Formula & Symmetry & Functional & Bulk modulus [GPa] \\
\hline
B14H10N2NiO4Cu4 & P-1 & ML-r2SCAN+rVV10 & 28.9 \\
Sn12TeW3O24 & C2/c & ML-DFT (PBEsol) & 34.2 \\
Si2PtIn & P4/mmm & ML-DFT (r2SCAN) & 114 \\
RbCaAsO4 & Cmcm & ML-DFT (r2SCAN) & 68 \\
Al6VPt & I4/mmm & ML-DFT (r2SCAN) & 118 \\
MnFe5Cu3 & I422 & ML-DFT (r2SCAN) & 149 \\
MgZnB24C4 & Imm2 & ML-r2SCAN+rVV10 & 225 \\
Te27Cu5 & P63/m & ML-DFT (r2SCAN) & 24.0 \\
CaGaZn4 & Pmmm & ML-DFT (r2SCAN) & 67 \\
K2Pb2Ge2O7 & P-3 & ML-DFT (r2SCAN) & 40.3 \\
EuBi2Au4 & I4/mmm & ML-DFT (r2SCAN) & 75 \\
Y4HfInIrPd & F-43m & ML-DFT (r2SCAN) & 87 \\